Estimated by a model fitted to DFT

[ML-r2SCAN+rVV10] AlN(101̄0)–Ni(001) interface (remark: this method failed its lab check): interfacial cleavage energy = 2.78 J m⁻²